Q: What does ML-r2SCAN give for FeN4Sr3Y (P2_1/m, no. 11) (for T = 300 K)?
A: The isotopically pure lattice thermal conductivity is 3 W/(m K).

Task: estimate the ML-r2SCAN result for AlCr3NbS8 (R3m, no. 160) (for T = 300 K).
Answer: isotopically pure lattice thermal conductivity 9 W/(m K)

Q: What does ML-r2SCAN give for AuAsO4 (C2/c) (at 300 K)?
A: The isotopically pure lattice thermal conductivity is 8 W/(m K).

Q: What does ML-r²SCAN+rVV10 give for Ce8Cs8S24SnTi3 (P-3, no. 147) (for T = 300 K)?
A: The isotopically pure lattice thermal conductivity is 0.9 W/(m K).

Task: estimate the ML-r2SCAN result for Ca4SSe4Sn (C2/m, no. 12).
Answer: mean lattice thermal conductivity with one isotope of each element at 300 K by the Boltzmann equation in r2SCAN 2.7 W/(m K)

Task: estimate the ML-r²SCAN+U result for Ba2LaMoO6 (Pc) (at 300 K).
Answer: isotopically pure lattice thermal conductivity 1.2 W/(m K)

Q: What does ML-r²SCAN+rVV10 give for Cd2InNaTe4 (I-4, no. 82) (for T = 300 K)?
A: The isotopically pure lattice thermal conductivity is 1.3 W/(m K).

Task: estimate the ML-r2SCAN result for Ga3O3N (Ima2) (at 300 K).
Answer: isotopically pure lattice thermal conductivity 26 W/(m K)

Task: estimate the ML-r2SCAN result for O11P2Sn2Th (P4_2/mnm, no. 136) (temperature: 300).
Answer: mean lattice thermal conductivity with one isotope of each element at 300 K by the Boltzmann equation in r2SCAN 6 W/(m K)

Task: estimate the ML-r2SCAN result for AgCuAl2S4 (I-42m).
Answer: mean lattice thermal conductivity with one isotope of each element at 300 K by the Boltzmann equation in r2SCAN 3 W/(m K)

Q: What does ML-r2SCAN give for GaIrO6Tb (P-31c, no. 163) (for T = 300 K)?
A: The isotopically pure lattice thermal conductivity is 6 W/(m K).

Task: estimate the ML-r²SCAN+U result for Co2O8P2Ti (P-1, no. 2) (for T = 300 K).
Answer: isotopically pure lattice thermal conductivity 6 W/(m K)

Task: estimate the ML-r2SCAN result for CuIn7O43Sr7Zr7 (Pmc2_1, no. 26) (for T = 300 K).
Answer: isotopically pure lattice thermal conductivity 1.9 W/(m K)

Q: What does ML-r²SCAN+rVV10 give for In5P8S5 (C2, no. 5) (temperature: 300)?
A: The mean lattice thermal conductivity with one isotope of each element at 300 K by the Boltzmann equation in r2SCAN is 2.4 W/(m K).

Task: estimate the ML-r2SCAN result for La2O6S (Ibam, no. 72) (for T = 300 K).
Answer: isotopically pure lattice thermal conductivity 3.1 W/(m K)

Q: What does ML-r2SCAN give for Ba2CrO6Ru (P6_3mc, no. 186) (for T = 300 K)?
A: The isotopically pure lattice thermal conductivity is 4 W/(m K).